Properties predicted by machine learning for known or invented materials

| formula | symmetry | method | states at the Fermi level [per eV per atom] |
|---|---|---|---|
| hexagonal Dy-Sc-Sn compound Dy2Sc6Sn3 | P-62m, No. 189 | ML-r²SCAN | 0.58 |
| ErHfCr2B2 | C2221 | ML-r²SCAN | 0.36 |
| orthorhombic AsPdSe5 | Cmcm, No. 63 | ML-r2SCAN+rVV10 | 0.27 |
| tetragonal Ni-Ga-Mo compound Ni9Ga2Mo | P4/mmm, No. 123 | ML-r²SCAN | 0.35 |